# Estimates from a network trained on simulations for known or invented materials (not simulated directly)

TiMo2In2C2 (P6_3/mmc), (10-10) face
functional: an ML model of the study of adsorption in HSE06 (starting from r²SCAN's structures)
O adsorption energy (HSE06): -0.97 eV

Cs4Ca2HfN2O11 (I4/mmm), (110) surface
functional: ML-RPBE
RPBE-calculated adsorption energy E_ads for CO: -0.57 eV

MgSi2 (I4/mmm), (001) surface
functional: an ML model of the study of adsorption in HSE06+D4 (starting from r²SCAN's structures)
N adsorption energy (HSE06+D4): -0.62 eV

MgCoSi2O6 (R-3m), (10-14) surface
functional: an ML model of the study of adsorption in HSE06+D4 (starting from r²SCAN's structures)
O adsorption energy (HSE06+D4): 2.36 eV